Zn3O(SO4)2 (P21/m), Li on Zn's site | ML-DD-RSH-CAM (remark: further charges may be stable) | transition level above valence band (0/-1): 2.37 eV
Al2Ca3Si3O12 garnet, Li-for-Ca substitution (LiCa) | ML-r2SCAN with HSE06 band edges (remark: further charges may be stable) | transition level above valence band (0/-1): 1.73 eV
CdAg2GeTe4 (I-42m, tetragonal), Te-on-Ge antisite defect (TeGe) | ML-HSE06 hybrid DFT (remark: further charges may be stable) | transition level above valence band (0/-1): 0.68 eV
CsSCN (cesium thiocyanate) (Pnma, orthorhombic), H in an interstitial position (H_i) | ML-r2SCAN+rVV10 with HSE06 band edges (remark: further charges may be stable) | transition level above valence band (0/-1): 2.91 eV
SrGeSe2 (P21/c, monoclinic), Se-on-Ge antisite defect (SeGe) | ML-HSE06 hybrid DFT (remark: further charges may be stable) | transition level above valence band (0/-1): 1.06 eV
IrRhHf2As2 (Pm, monoclinic), Ge-for-As substitution (GeAs) | ML-HSE06 hybrid DFT (remark: further charges may be stable) | transition level above valence band (0/-1): 0.01 eV
kieserite (MgSO4·H2O), Li-for-Mg substitution (LiMg) | ML-r2SCAN with HSE06 band edges (remark: further charges may be stable) | transition level above valence band (0/-1): 1.98 eV
Ga2Ag2Te3O (C2, monoclinic), O-site vacancy (VO) | ML-DD-RSH-CAM (remark: further charges may be stable) | transition level above valence band (0/-1): 1.12 eV
Sr3P14 (P21/c, monoclinic), C-for-P substitution (CP) | ML-r2SCAN with HSE06 band edges (remark: further charges may be stable) | transition level above valence band (0/-1): 0.79 eV
Cu3RbO2 (P-3m1, trigonal), Cl-for-O substitution (ClO) | ML-HSE06 hybrid DFT (remark: further charges may be stable) | transition level above valence band (0/-1): 1.86 eV
MgCd4Te5 (R3m), Cr on Mg's site | ML-HSE06 hybrid DFT (remark: further charges may be stable) | transition level above valence band (0/-1): 1.35 eV
CsNiCl3-type caesium cadmium bromide, Li-for-Cd substitution (LiCd) | ML-DD-RSH-CAM (remark: further charges may be stable) | transition level above valence band (0/-1): 1.52 eV
Mg2Ga2FeCoO8 (R3), Mg vacancy | ML-HSE06 hybrid DFT (remark: further charges may be stable) | transition level above valence band (0/-1): 1.19 eV
SrSnTeO6 (P312), N on O's site | ML-DD-RSH-CAM (remark: further charges may be stable) | transition level above valence band (0/-1): 4.69 eV
orthorhombic ZWP, N-for-O substitution (NO) | ML-r2SCAN with HSE06 band edges (remark: further charges may be stable) | transition level above valence band (0/-1): 2.03 eV
ordered Mg0.125Cd0.875Te (F-43m, cubic), Li-for-Mg substitution (LiMg) | ML-HSE06 hybrid DFT (remark: further charges may be stable) | transition level above valence band (0/-1): 0.07 eV